{"compound": "CuBTeS (010)", "space_group": "Cc", "method": "ML-r²SCAN+rVV10", "ionization potential [eV]": 5.09}
{"compound": "Sr2Ta5O9", "space_group": "P4/mmm", "method": "ML-r2SCAN meta-GGA", "remark": "without LO-TO splitting", "maximum zone-center phonon frequency (no LO-TO splitting) [1/cm]": 718}